Estimates, from a fitted model

Each compound, then its ML-estimated band-gap energy [eV]
CsGaZnSe3 (#63): 2.77
Ba0.0795In0.4505Ga0.37Al0.1As: 0.96
TlCeS3: 1.70
Mn0.7Sn0.3O2: 1.59
NiSn2S4: 0.76
F-43m Cd0.98Zn0.02Te: 1.52
Cu3KTi2O6: 2.28
SnTa2S6: 1.01